A fitted model's guesses for materials that may not exist.

ML-r2SCAN+rVV10 with HSE06 band edges gives Hf(0001) on top of Ba3As2O8(0001) (remark: this method failed a lab check) an electron barrier of 0.9 eV.